Approximate values from a learned model for known or invented materials (not simulated directly)

Task: estimate the ML-DFT (r2SCAN) result for a pair of Ta_Pd and Pd_Ta antisite defects in Ta3PdB3 (space group Cmcm, orthorhombic) (charge: 0).
Answer: energy cost of swapping two nearby atoms 1.86 eV

Task: estimate the ML-r2SCAN+rVV10 result for a pair of Ho_S and S_Ho antisite defects in ordered Ho3InTe1.5S4.5 (space group Ama2, orthorhombic) (charge: 0).
Answer: energy cost of swapping two nearby atoms 6.60 eV

Q: What does ML-DFT (r2SCAN) give for a pair of Ge_Ir and Ir_Ge antisite defects in YIr2Ge2 (space group I4/mmm, tetragonal) (charge: 0)?
A: The energy cost of swapping two nearby atoms is 2.83 eV.

Task: estimate the ML-DFT (r2SCAN) result for Zr and Pd on each other's sites in Zr3Pd2 (space group P4/mbm) (charge: 0).
Answer: energy cost of swapping two nearby atoms 1.50 eV